Estimates, from a fitted model

# ML-estimated volume modulus [GPa]; ML-estimated modulus of elasticity [GPa]; ML-estimated thermal conductivity [W/(m K)]; ML-estimated shear modulus μ [GPa]
NdMg2Al3Cu9, 103 142 31.6 54
CaCr2FeO5 (P21/c), 152 188 3.24 75
Co3Ge, 192 182 25.4 67
TlCl$_3$ (thallium trichloride), 12.9 16.0 0.77 6.1
CaIF, 24.4 36.2 2.33 15.1
YbBiCo, 77 88 2.25 33.9
Ti$_{0.64}$Ge$_{0.36}$O$_2$, 204 285 5.9 109
CSe, 6.6 9.8 6.1 3.92
ScCo$_4$Al (F-43m, cubic), 154 179 20.2 67
PbTaO$_2$N, 179 276 3.76 111
AlNiS3, 73 101 3.74 38.8
K3ScF6, 35.7 44.8 2.18 17.7
KSm$_{0.85}$La$_{0.15}$Te$_2$, 28.0 42.0 1.36 17.0
TbO4, 64 80 3.03 30.7
Li$_{0.4}$Na$_{0.6}$, 8.2 6.1 77 2.68
Rh6As, 241 226 19.8 84